Rough figures, taken from calculations and perturbed at random

According to approximate HSE06, W on the Hf sublattice and a single C atom replacing O on neighbouring sites in Hf0.5Zr0.5O2 in hafnia's polar orthorhombic form, with Hf and Zr in alternate (001) planes (remark: some electrons of C_O–W_Hf(-4) may be the host's own) has a pair binding energy (C_O(-2) + W_Hf(-2) → C_O–W_Hf(-4)) of -0.04 eV.
At the approximate HSE06 level, a nearest-neighbor pair of Sr replacing a Zr atom and Cl at an O site in monoclinic ZrO2 shows a transition level above valence band (+4/+3) of 0.43 eV.
According to approximate r2SCAN, N migration by the vacancy mechanism in SiC in P63mc (4H, on C's site, paired with a vacancy of C, charge +2, unpaired electrons: 1) has a migration barrier (within the (0 0 1) plane) of 3.97 eV.
According to approximate HSE06, the Al vacancy next to a single Mg atom replacing Al in wurtzite AlN in P63mc (remark: Mg_Al–v_Al can rearrange into a lower defect) has a ε(0/-1) referenced to the valence band edge of 1.63 eV.
According to approximate HSE06, the first-neighbour pair formed by the As_Si substitutional defect and the C_i defect in diamond cubic Si in Fd-3m has a thermodynamic charge transition level (+1/0) from the valence band of 0.92 eV.
At the approximate HSE06 level, Ni migration by the interstitial mechanism in BN in F-43m (zinc-blende, charge 0) shows an activation energy for migration (in all three dimensions) of 1.1 eV.
According to approximate HSE06, a complex of fluorine on the oxygen site and a Nb_Ti substitution in rutile TiO2 in P42/mnm (remark: sensitive to the host's soft mode) has a binding energy for E_F pinned at mid-gap of 0.04 eV.
At the approximate HSE06 level, a complex of C occupying one O site and the Ca-on-Hf substitution at nearest-neighbour separation in monoclinic HfO2 (remark: the host may rearrange around C_O–Ca_Hf(+4); the host may rearrange around C_O(+6); C_O(+6) may not be converged) shows a binding energy (attraction positive) for C_O(+6) + Ca_Hf(-2) → C_O–Ca_Hf(+4) of 3.19 eV.